Machine-learning estimates, not calculations

crystal  method  remark  result
Ru(0001)/YGa2(11-20)  surrogate r2SCAN+rVV10  -  work of separation (WoS) 3.62 J m⁻²
Ti3Se4(10-10)/trigonal La2O3(0001)  surrogate r2SCAN+rVV10  this method failed a lab check: work of separation  work of separation (WoS) 1.33 J m⁻²
Ta3AlC2(0001)/LaFeO3(100)  surrogate r2SCAN+rVV10  this method failed a lab check: work of separation  work of separation (WoS) 2.52 J m⁻²
CoAl(110)/NbIr(110)  surrogate r2SCAN+rVV10  -  work of separation (WoS) 5.04 J m⁻²
Pm-3m LaPb3(100) on Pm-3m PrHg(110)  surrogate r2SCAN+rVV10  -  work of separation (WoS) 1.46 J m⁻²
Pm-3m LaPd3(100) on I4/m Hf5Te4(110)  surrogate r2SCAN+rVV10  -  work of separation (WoS) 2.17 J m⁻²
Rb2O(111)/SrMg2Sb2(0001)  surrogate r2SCAN+rVV10  -  work of separation (WoS) 1.27 J m⁻²
Bi(0001) on top of Zr-ended aluminium diboride-structured ZrB2(0001)  surrogate r2SCAN+rVV10  this method has passed no lab check, and failed one on pairs that react  interfacial cleavage energy 1.74 J m⁻²
V8N(100)/Cs2ZrCl6(110)  surrogate r2SCAN+rVV10  this method failed a lab check: work of separation  work of separation (WoS) 0.85 J m⁻²
4H SiC(0001)B on Pnnm OsAs2(010)  surrogate r2SCAN+rVV10  -  work of separation (WoS) 3.32 J m⁻²
triclinic HfZrO4(001) [baddeleyite (001)]/MgTiO3(01-12)  surrogate r2SCAN+rVV10  -  work of separation (WoS) 2.75 J m⁻²
SrMg2Sb2(10-11)/KLaTe2(01-12)  surrogate r2SCAN+rVV10  -  work of separation (WoS) 0.36 J m⁻²
Zr2Si(101)/Pt2Si(112)  surrogate r2SCAN+rVV10  -  work of separation (WoS) 3.75 J m⁻²
Co2MnSi(111)/AlAsO4(0001)  surrogate r2SCAN+rVV10  this method failed a lab check: work of separation  work of separation (WoS) 2.04 J m⁻²
cubic ZrO2(110)/NaAlF4(010)  surrogate r2SCAN+rVV10  -  work of separation (WoS) 1.28 J m⁻²
AlInAs2(112) [zincblende (110)]/ZnTe(110)  surrogate r2SCAN+rVV10  -  work of separation (WoS) 1.21 J m⁻²
Cmcm Nb2B3(010) on P4/nmm Ta2Se(001)  surrogate r2SCAN+rVV10  -  work of separation (WoS) 1.77 J m⁻²
TiB2(0001)/VIr3(110)  surrogate r2SCAN+rVV10  -  work of separation (WoS) 6.62 J m⁻²
I41/amd Zr9S2(001) on Fm-3m NbN(100)  surrogate r2SCAN+rVV10  -  work of separation (WoS) 3.53 J m⁻²
SrRuO3(010)/SrSb2O6(10-12)  surrogate r2SCAN+rVV10  this method failed a lab check: work of separation  work of separation (WoS) 1.82 J m⁻²
Nd2O2Se(01-11)/NaCl(100)  surrogate r2SCAN+rVV10  -  work of separation (WoS) 0.62 J m⁻²
Au(110)/cubic C(110)  surrogate r2SCAN+rVV10  this method failed a lab check: work of separation  work of separation (WoS) 2.01 J m⁻²
Y5Si3(10-10)/Cu(111)  surrogate r2SCAN+rVV10  -  work of separation (WoS) 2.93 J m⁻²
Pm-3m PrMg(100) on I4/mmm Ca2ZnN2(001)  surrogate r2SCAN+rVV10  this method failed a lab check: work of separation  work of separation (WoS) 1.4 J m⁻²
Al(111)/Ti3B4(001)  surrogate r2SCAN+rVV10  -  work of separation (WoS) 2.88 J m⁻²
Ir(001) on top of fluorite-structured PbF2(110)  surrogate r2SCAN+rVV10  this method failed a lab check: a work of adhesion's change between two substrates  interfacial cleavage energy 0.83 J m⁻²
NbPd3(112)/Nb5Te4(110)  surrogate r2SCAN+rVV10  -  work of separation (WoS) 2.01 J m⁻²
tetragonal GeO2(100)/SnTe(100)  surrogate r2SCAN+rVV10  -  work of separation (WoS) 0.55 J m⁻²
TiSe2(0001)/Ni(100)  surrogate r2SCAN+rVV10  -  work of separation (WoS) 1.79 J m⁻²
LaMg2(100)/PbS(100)  surrogate r2SCAN+rVV10  this method failed a lab check: work of separation  work of separation (WoS) 1.5 J m⁻²
Pb(111) on top of A-type sesquioxide-structured La2O3(0001)  surrogate r2SCAN+rVV10  this method failed a lab check: a work of adhesion's change between two substrates  interfacial cleavage energy 0.42 J m⁻²
P4/mmm TiAlN2(001) [rock salt (100)] on R-3m Bi(0001)  surrogate r2SCAN+rVV10  -  work of separation (WoS) 0.99 J m⁻²